# Learned estimates of DFT results (not calculations)

Crystal	Space group	System	Theory	Migration barrier [eV]
nickel metasilicate	P2₁2₁2₁	V(Ni) migration, ion charge: 2, path: the easiest	ML-r²SCAN on a learned potential's paths	1.2